A fitted model's guesses for known or invented materials (not calculations).

Within ML-r²SCAN+rVV10, the La₂O₂Te(103)/InGaP₂(100) [zincblende (110)] interface (remark: this method failed a lab check) is found to have a work of separation of 0.72 J/m².
Within ML-hybrid DFT (HSE06), antisite vanadium on the cadmium sublattice in Ag₂Cd₂AlV₃O₁₂ (Cc) (remark: further charges may be stable) is found to have a transition level above valence band (0/-1) of 3.09 eV.
Mg_Ga in MgGa₂SiN₄ (I-42m) was studied in ML-hybrid DFT (HSE06) (remark: further charges may be stable), where its transition level above valence band (0/-1) equals 0.50 eV.
Ba6RhN2Br3 (C2/m) was studied in ML-hybrid DFT (HSE06), where its predicted band gap equals 1.95 eV.